A fitted model's guesses for known or invented materials (not calculations)

Calculations on CaGa2Se4 (calcium selenogallate) (space group No. 12) with ML-HSE06, on the structure from r²SCAN yield an electronic permittivity in HSE06 of 5.63. Calculations on the dilute limit of Au doping in Sb (antimony) (space group No. 166) with ML-r²SCAN+rVV10 yield a heat of solution from its element of 0.64 eV. With ML-r²SCAN, we obtain for HgO (space group F-43m) a mean linear thermal expansion at 300 K of 5.3 ppm/K. Calculations on Li4Pd3F (space group No. 156) with ML-r²SCAN yield a plasma energy in r2SCAN of 4.88 eV. With ML-r²SCAN+rVV10, we obtain for Mg5S4Se (space group P3m1) a mean electron effective mass of 0.30 m_e. With ML-r²SCAN, we obtain for an ordered Er6Hf0.5Ti0.5Cu6As5(001) slab (space group No. 57) a surface energy of 1.27 J/m2. With ML-r²SCAN+rVV10 with HSE06 band edges, we obtain for SrTiO3(110) with a Ni3Sn4(100) overlayer, coincidence cell 2 (remark: this method failed a lab check) an electron barrier of 0.21 eV. Calculations on glassy In0.68Sn0.16W0.1Ga0.06O1.73 with ML-r²SCAN (remark: a learned potential made the glass) yield a static dielectric constant of 16.4. Calculations on amorphous Si74Ta21Sc5 oxynitride with 8% N with an ML model of a learned potential yield a density of 3.39 g/cm³. With ML-r²SCAN+rVV10, we obtain for RuO3 (ruthenium trioxide) (space group No. 2) a formation energy of -0.82 eV/atom. With ML-r²SCAN, we obtain for amorphous Sr59S41 oxynitride with 23% N (remark: a learned potential made the glass) an estimated gap with tail states of 2.93 eV. With ML-r²SCAN+rVV10, we obtain for Rb3NdAc2Te6 (space group No. 12) a mean electron effective mass of 0.53 m_e. Calculations on a (010) slab of MnMoO4 (manganese molybdate) (space group No. 12) with ML-r²SCAN+U+rVV10 yield a surface energy of 0.51 J/m2. Calculations on a Bi-on-Pb substitution in PbO (lead(II) oxide) (space group No. 129) with ML-r²SCAN+rVV10 with HSE06 band edges (remark: further charges may be stable) yield a transition level above valence band (+1/0) of 1.87 eV. Calculations on the neutral O vacancy in Cu2Pd3O8 (space group No. 12) (O-rich chemical potentials) with ML-r²SCAN yield a formation energy of 1.62 eV. With ML-r²SCAN, we obtain for Ta6GaSiC5 (space group No. 107) a plasma frequency of 3.99 eV.